Surrogate-model predictions

At the ML-predicted HSE06 level, a Cl_C substitution paired with a Fe interstitial in diamond (remark: shallow levels aren't counted) shows a position of the -1/-2 level above the VBM of 5.21 eV.